Estimated by a model fitted to DFT

Calculations on the R-3 Ba2BiSbO6(10-11)/P63/mmc MgMoN2(10-10) interface with ML-predicted r2SCAN+rVV10 yield a work of separation of 1.7 J/m². Calculations on the Cmcm YSi(001)/Fm-3m CoSi2(110) interface with ML-predicted r2SCAN+rVV10 yield a work of separation of 2.6 J/m². Calculations on the P63/mmc Re(10-10)/Pnma SrSnO3(010) interface with ML-predicted r2SCAN+rVV10 (remark: this method failed a lab check: work of separation) yield a work of separation of 2.6 J/m². Calculations on the P-6m2 GaSe(0001)/R-3m CdCN2(11-20) interface with ML-predicted r2SCAN+rVV10 yield a work of separation of 0.3 J/m². With ML-predicted r2SCAN+rVV10, we obtain for the Fddd TiSi2(001)/I4/mmm La2BiO2(103) interface a work of separation of 1.6 J/m². With ML-predicted r2SCAN+rVV10, we obtain for the I4/m Zr5Te4(110)/Fm-3m PtIn2(110) interface a work of separation of 1.2 J/m². Calculations on the 6H SiC(0001)B/P-3m1 CaO2H2(0001) interface with ML-predicted r2SCAN+rVV10 yield a work of separation of 1.1 J/m². With ML-predicted r2SCAN+rVV10, we obtain for Cmcm ZrSi2(021) on Pnma PdSi(011) a work of separation of 2.1 J/m². Calculations on the Pm-3m Sc3InN(100)/R-3c Cr2O3(10-11) interface with ML-predicted r2SCAN+rVV10 (remark: this method failed a lab check: work of separation) yield a work of separation of 3.8 J/m². With ML-predicted r2SCAN+rVV10, we obtain for P63/mmc Pm(0001) on F-43m AlSb(110) (remark: this method failed a lab check: work of separation) a work of separation of 1.9 J/m². With ML-predicted r2SCAN+rVV10, we obtain for the P63/mmc V2AlC(0001)/Fm-3m NiO(100) interface (remark: this method failed a lab check: work of separation) a work of separation of 1.6 J/m². Calculations on the P63/mmc Ti2GaN(0001)/R-3m Bi2GeTe4(0001) interface with ML-predicted r2SCAN+rVV10 (remark: this method failed a lab check: work of separation) yield a work of separation of 2.1 J/m². Calculations on the Pmmn TaNi3(001)/P63/mmc Na3P(10-10) interface with ML-predicted r2SCAN+rVV10 (remark: this method failed a lab check: work of separation) yield a work of separation of 1.5 J/m². With ML-predicted r2SCAN+rVV10, we obtain for the P-3m1 La2O2S(01-11)/R-3m RbTmS2(10-11) interface a work of separation of 0.9 J/m². With ML-predicted r2SCAN+rVV10, we obtain for the Fm-3m PtIn2(111)/P63mc CdSe(11-20) interface (remark: this method failed a lab check: work of separation) a work of separation of 0.8 J/m². Calculations on the Pm-3m ZrRu(110)/P63mc CdS(11-20) interface with ML-predicted r2SCAN+rVV10 (remark: this method failed a lab check: work of separation) yield a work of separation of 2.3 J/m².